Estimates, from a fitted model

Columns: ML-estimated shear modulus [GPa]; ML-estimated bulk modulus [GPa]; ML-estimated highest phonon frequency [cm⁻¹]; ML-estimated volume per atom [Å³]; ML-estimated thermal conductivity [W m⁻¹ K⁻¹]
SmTa | 30 77 147 24.8 13
Ba0.92Ni4Sb3.04Sn8.96 | 40 83 209 22.7 18
Ru1.97Mn0.03Al3 | 110 186 406 13.73 39
PtGeCo | 57 209 274 13.41 5.4
As3Ca4S10Tm | 21 43.0 410 23.3 1.0
RbSrGaO3 | 32 69 709 17.11 2.1
Nd0.5Tb0.5 | 18 36.6 117 32.7 10
Ta2CoC | 110 255 670 13.00 22
AlSiMo | 120 175 449 14.27 13
Zr2.7Ni2Sn0.3 | 51 132 257 17.43 8
Ca0.01Y0.99CrO3 | 110 201 702 10.89 4.5
Sr6Nd4H9N3O24 | 27 65 2445 12.10 1.0
BF5 | 5.5 6.4 1187 13.05 2.6
MnPdF6 | 24 24.6 588 12.61 2.7
AlTi6GaC4 | 130 161 677 12.62 26
Ti3Si0.31Ge0.69C2 | 130 177 681 12.18 33